Surrogate-model predictions

Task: estimate the surrogate r2SCAN+rVV10 result for TiSi$_2$(021) (Cmcm)/cubic ThO$_2$(111) (remark: this method failed a lab check: work of separation).
Answer: work of separation per unit area 0.91 J/m2

Q: What does surrogate r2SCAN+rVV10 give for I41md NbAs(103) on R-3m Ti5Al2C3(0001)?
A: The work of separation per unit area is 3.72 J/m2.

Q: What does surrogate r2SCAN+rVV10 give for rhombohedral Sb(0001)/cubic Nb$_3$Sn(100)?
A: The work of separation per unit area is 2.11 J/m2.

Task: estimate the surrogate r2SCAN+rVV10 result for cubic LuIr$_2$(100)/cubic TiRe(110).
Answer: work of separation per unit area 4.89 J/m2

Task: estimate the surrogate r2SCAN+rVV10 result for cubic Al(111)/cubic PbS(111) (remark: this method failed a lab check: work of separation).
Answer: work of separation per unit area 0.46 J/m2

Task: estimate the surrogate r2SCAN+rVV10 result for tetragonal Zr$_5$Te$_4$(100)/monoclinic Cu$_2$SiSe$_3$(010) (remark: this method failed a lab check: work of separation).
Answer: work of separation per unit area 1.03 J/m2

Task: estimate the surrogate r2SCAN+rVV10 result for cubic Cu$_3$Au(100)/cubic TmMg(100).
Answer: work of separation per unit area 3.31 J/m2

Task: estimate the surrogate r2SCAN+rVV10 result for Pnma Cr3C2(001) on I-4 ZnAl2Te4(100) (remark: this method failed a lab check: work of separation).
Answer: work of separation per unit area 1.72 J/m2

Q: What does surrogate r2SCAN+rVV10 give for R-3m KYS2(0001) on Fd-3m Ge(100)?
A: The work of separation per unit area is 0.3 J/m2.

Q: What does surrogate r2SCAN+rVV10 give for tetragonal Hf$_2$Ge(211)/tetragonal FePt(101)?
A: The work of separation per unit area is 3.62 J/m2.

Task: estimate the surrogate r2SCAN+rVV10 result for a Ba(110)/Sr-terminated SrSnO$_3$(010) stack (remark: this method failed a lab check: a work of adhesion's change between two substrates).
Answer: interface separation energy 1.07 J/m2

Task: estimate the surrogate r2SCAN+rVV10 result for orthorhombic Zr$_3$AlN(001)/cubic YPt$_3$(100).
Answer: work of separation per unit area 5.2 J/m2

Task: estimate the surrogate r2SCAN+rVV10 result for cubic Al(100)/rhombohedral CuInO$_2$(11$\bar{2}$0) (remark: this method failed a lab check: work of separation).
Answer: work of separation per unit area 1.87 J/m2

Q: What does surrogate r2SCAN+rVV10 give for cubic Y$_2$C$_3$(110)/cubic CuS$_2$(110)?
A: The work of separation per unit area is 3.25 J/m2.

Q: What does surrogate r2SCAN+rVV10 give for Pnma MoGe2(101) on Ia-3 Ho2O3(100) (remark: this method failed a lab check: work of separation)?
A: The work of separation per unit area is 1.35 J/m2.

Task: estimate the surrogate r2SCAN+rVV10 result for hexagonal Mg(10$\bar{1}$0)/cubic TmIn$_3$(100).
Answer: work of separation per unit area 1.59 J/m2

Task: estimate the surrogate r2SCAN+rVV10 result for TaN(10$\bar{1}$1) (P$\bar{6}$2m)/orthorhombic PrScO$_3$(100) (remark: this method failed a lab check: work of separation).
Answer: work of separation per unit area 2.14 J/m2

Task: estimate the surrogate r2SCAN+rVV10 result for hexagonal Sr(10$\bar{1}$1)/cubic VN(100).
Answer: work of separation per unit area 1.22 J/m2

Task: estimate the surrogate r2SCAN+rVV10 result for hexagonal Ru$_7$B$_3$(0001)/cubic Na$_2$O(111) (remark: this method failed a lab check: work of separation).
Answer: work of separation per unit area 1.6 J/m2

Q: What does surrogate r2SCAN+rVV10 give for cubic Cu(111)/cubic HoTl(100)?
A: The work of separation per unit area is 2.84 J/m2.

Task: estimate the surrogate r2SCAN+rVV10 result for P6/mmm LaCu2(10-10) on Im-3m Mo(111).
Answer: work of separation per unit area 3.8 J/m2

Task: estimate the surrogate r2SCAN+rVV10 result for P21212 Pd7Se4(010) on P42/mnm RuIn3(101) (remark: this method failed a lab check: work of separation).
Answer: work of separation per unit area 2.47 J/m2

Task: estimate the surrogate r2SCAN+rVV10 result for cubic MgPd(100)/hexagonal YGa$_2$(10$\bar{1}$1).
Answer: work of separation per unit area 2.89 J/m2

Task: estimate the surrogate r2SCAN+rVV10 result for cubic ZrB$_{12}$(100)/tetragonal TiGa$_3$(112).
Answer: work of separation per unit area 3.27 J/m2

Task: estimate the surrogate r2SCAN+rVV10 result for hexagonal Nb$_3$S$_4$(10$\bar{1}$0)/tetragonal Ca$_4$Sb$_2$O(001) (remark: this method failed a lab check: work of separation).
Answer: work of separation per unit area 1.18 J/m2

Q: What does surrogate r2SCAN+rVV10 give for C2/m BaBiO3(111) on Pnma LaYO3(001)?
A: The work of separation per unit area is 2.18 J/m2.

Q: What does surrogate r2SCAN+rVV10 give for orthorhombic Ru$_4$Si$_3$(010)/orthorhombic Bi$_2$GeO$_5$(100) (remark: this method failed a lab check: work of separation)?
A: The work of separation per unit area is 1.86 J/m2.

Q: What does surrogate r2SCAN+rVV10 give for cubic Co(111)/cubic TiW(111) [bcc (111)]?
A: The work of separation per unit area is 4.06 J/m2.

Q: What does surrogate r2SCAN+rVV10 give for Pnma SnSe(100) on P-421m BaS3(100)?
A: The work of separation per unit area is 0.39 J/m2.

Task: estimate the surrogate r2SCAN+rVV10 result for W(110) (Im$\bar{3}$m)/hexagonal Ho(0001).
Answer: work of separation per unit area 3.64 J/m2

Task: estimate the surrogate r2SCAN+rVV10 result for tetragonal CaWO$_4$(001)/tetragonal Ca$_4$As$_2$O(001).
Answer: work of separation per unit area 0.68 J/m2

Task: estimate the surrogate r2SCAN+rVV10 result for rhombohedral RbIO$_3$(11$\bar{2}$0)/orthorhombic Sr$_2$GeSe$_4$(100).
Answer: work of separation per unit area 0.64 J/m2